Surrogate-model predictions

Within ML-predicted r²SCAN+rVV10, Ti(0001) on Hf-ended HfB2(0001) (aluminium diboride structure) (remark: this method has passed no lab check, and failed one on pairs that react) is found to have a work of separation of 4.5 J/m^2.
Within ML-predicted r²SCAN+rVV10, LaSeF (10-10) with a Cd (10-11) overlayer (remark: this method failed a lab check: work of separation) is found to have a work of separation of 0.4 J/m^2.
Pnma IrSi(101) on Cm B4C(010) was studied in ML-predicted r²SCAN+rVV10 (remark: this method failed a lab check: work of separation), where its work of separation equals 3.1 J/m^2.
R-3m CuAlO2(01-12) on Fm-3m CrN(100) was studied in ML-predicted r²SCAN+rVV10, where its work of separation equals 2.7 J/m^2.
Pt2Si (112) with a Pt3Si (10-1) overlayer was studied in ML-predicted r²SCAN+rVV10, where its work of separation equals 3.1 J/m^2.
I4/mmm In(001) on Pnma Ni2Ge(100) was studied in ML-predicted r²SCAN+rVV10, where its work of separation equals 2 J/m^2.
rhombohedral BaTiO3 (11-20) with an Au (100) overlayer was studied in ML-predicted r²SCAN+rVV10 (remark: this method failed a lab check: work of separation), where its work of separation equals 0.8 J/m^2.
LiBr (100) with a Ru (10-10) overlayer was studied in ML-predicted r²SCAN+rVV10 (remark: this method failed a lab check: work of separation), where its work of separation equals 0.8 J/m^2.
K2PdCl6 (111) with an As (0001) overlayer was studied in ML-predicted r²SCAN+rVV10 (remark: this method failed a lab check: work of separation), where its work of separation equals 0.4 J/m^2.
P63mc GaN(11-20) on R-3m CaCN2(01-12) was studied in ML-predicted r²SCAN+rVV10, where its work of separation equals 0.8 J/m^2.
CuPd(110) on Y-ended YB2(0001) (aluminium diboride structure) was studied in ML-predicted r²SCAN+rVV10 (remark: this method has passed no lab check, and failed one on pairs that react), where its work of separation equals 3.6 J/m^2.
VP (10-10) with a Nb3Au (110) overlayer was studied in ML-predicted r²SCAN+rVV10, where its work of separation equals 3.7 J/m^2.
RbErS2 (0001) with a BaSnO3 (100) overlayer was studied in ML-predicted r²SCAN+rVV10, where its work of separation equals 0.5 J/m^2.
Within ML-predicted r²SCAN+rVV10, Ag2SO4 (011) with an YPd3 (110) overlayer (remark: this method failed a lab check: work of separation) is found to have a work of separation of 2.6 J/m^2.
Within ML-predicted r²SCAN+rVV10, P-3m1 CaMg2Bi2(0001) on R-3m Ba2NF(01-12) is found to have a work of separation of 0.7 J/m^2.
Within ML-predicted r²SCAN+rVV10, Bi2O2Se (112) with a Ru2B3 (10-11) overlayer (remark: this method failed a lab check: work of separation) is found to have a work of separation of 1.5 J/m^2.
AgSbF6 (110) with a Re (0001) overlayer was studied in ML-predicted r²SCAN+rVV10 (remark: this method failed a lab check: work of separation), where its work of separation equals 1.2 J/m^2.
AlAsO4 (0001) with a PtSe2 (0001) overlayer was studied in ML-predicted r²SCAN+rVV10 (remark: this method failed a lab check: work of separation), where its work of separation equals 0.4 J/m^2.
Sb (0001) bonded to rock salt-type SrO (110) was studied in ML-predicted r²SCAN+rVV10 (remark: this method failed a lab check: a work of adhesion's change between two substrates), where its work of separation equals 0.7 J/m^2.
Within ML-predicted r²SCAN+rVV10, F-43m ZnS(110) on I-42d CuGaS2(103) is found to have a work of separation of 0.5 J/m^2.
KYS2 (10-14) with a LaZn5 (10-10) overlayer was studied in ML-predicted r²SCAN+rVV10 (remark: this method failed a lab check: work of separation), where its work of separation equals 0.9 J/m^2.
TiRu (110) with a Ga (111) overlayer was studied in ML-predicted r²SCAN+rVV10, where its work of separation equals 3.4 J/m^2.
Within ML-predicted r²SCAN+rVV10, Ca3VN3 (001) with an ε-GaSe (0001) overlayer is found to have a work of separation of 0.6 J/m^2.
Within ML-predicted r²SCAN+rVV10, Nb3Au (111) with a Cu2GeTe3 (101) overlayer is found to have a work of separation of 3.2 J/m^2.
Within ML-predicted r²SCAN+rVV10, HoMg (100) with a NiB (111) overlayer is found to have a work of separation of 3.4 J/m^2.
Within ML-predicted r²SCAN+rVV10, Pm-3m SrMg(100) on Cmcm InBr(010) (remark: this method failed a lab check: work of separation) is found to have a work of separation of 1.1 J/m^2.
Pnma SrNbO3(100) on P6/mmm YB2(11-20) was studied in ML-predicted r²SCAN+rVV10, where its work of separation equals 3 J/m^2.
Within ML-predicted r²SCAN+rVV10, Cu3Au (111) bonded to cubic perovskite-type KTaO3 (110) (remark: this method failed a lab check: a work of adhesion's change between two substrates) is found to have a work of separation of 0.9 J/m^2.
trigonal La2O3 (0001) with a CaH2 (001) overlayer was studied in ML-predicted r²SCAN+rVV10, where its work of separation equals 1 J/m^2.
Within ML-predicted r²SCAN+rVV10, Pd20Te7 (01-12) with an Ag (110) overlayer is found to have a work of separation of 2.1 J/m^2.
Pm-3m ZrRh3(111) on R3m MoS2(0001) was studied in ML-predicted r²SCAN+rVV10 (remark: this method failed a lab check: work of separation), where its work of separation equals 2 J/m^2.
Within ML-predicted r²SCAN+rVV10, BiTaO4 (010) with a Mo5Si3 (101) overlayer (remark: this method failed a lab check: work of separation) is found to have a work of separation of 1.8 J/m^2.